Estimates from a network trained on simulations for possibly hypothetical materials:

Calculations on ScCo/Si(001) with ML-r2SCAN yield an interface energy of -0.1 J/m². Calculations on GaCrNbO<sub>6</sub> (P4<sub>2</sub>nm) with ML-r2SCAN+U yield a hole mass of 2.5 m_e. Calculations on Ga<sub>13</sub>Ge<sub>8</sub>Se<sub>79</sub> glass with an ML model of a learned potential yield a density of 4.2 g/cm³. With ML-r2SCAN with HSE06's shift, we obtain for Ta<sub>38</sub>As<sub>12</sub>Sb<sub>19</sub>Se<sub>31</sub> glass (remark: a learned potential made the glass; this method failed a lab check) a predicted Tauc gap of 1.8 eV. With ML-r2SCAN, we obtain for a largely disordered La gate electrode on SiO<sub>2</sub> (remark: a learned potential made the glass) a unrelaxed work of separation of 3.4 J/m². With ML-HSE06 with spin–orbit coupling, we obtain for In0.25Al0.75N/Al0.5625Ga0.4375N on Al0.1875In0.8125N(0001) (remark: this method failed a lab check) a hole barrier from the first layer into the second of 0.0 eV. Calculations on Rb2MoO4 (C2) with ML-G0W0 with spin-orbit coupling yield a predicted band gap of 7.4 eV. Calculations on the (11-20) facet of Li<sub>4</sub>O(O<sub>2</sub>) (P6<sub>3</sub>mc) with ML-r2SCAN yield an adsorption energy of H by r2SCAN of -0.8 eV. Calculations on N on Te's site in Sr2TeF2 (I4/mmm) (in the growth that favours it most) with ML-r2SCAN with HSE06 band edges (remark: further charges may be stable) yield a formation energy with Fermi level in mid gap of 2.3 eV. Calculations on the (113) surface of ScNiRhPt (P212121) with ML-r2SCAN yield a work function of 4.3 eV. Calculations on the Ce(001)/LaAlO<sub>3</sub>(10−10) interface with ML-r2SCAN+rVV10 with HSE06 band edges yield an electron barrier of 1.0 eV. Calculations on non-crystalline Y<sub>72</sub>Zr<sub>20</sub>Ti<sub>8</sub> with ML-r2SCAN (remark: a learned potential made the glass) yield a density of 4.8 g/cm³. With ML-r2SCAN+rVV10, we obtain for K(110) on B2O3(01−11) (trigonal boria structure) (remark: this method failed a lab check) a work of separation of 0.3 J/m². Calculations on 59.4SiO<sub>2</sub>-21.2B<sub>2</sub>O<sub>3</sub>-19.4CaO glass (mol%) with ML-r2SCAN+rVV10 (remark: a learned potential made the glass) yield a formation energy of -2.9 eV/atom. With ML-r2SCAN+rVV10 with HSE06 band edges, we obtain for the TiN(001)/LiYF<sub>4</sub>(101) interface an electron barrier of 2.6 eV. Calculations on the Al(001)/Li<sub>2</sub>O(110) interface with ML-r2SCAN+rVV10 with HSE06 band edges yield an electron barrier of 2.6 eV.